Estimates from a network trained on simulations (not calculations).

- trigonal CaF6LiRh in P321: ML-r²SCAN predicted dE_g/d ln V -1.0 eV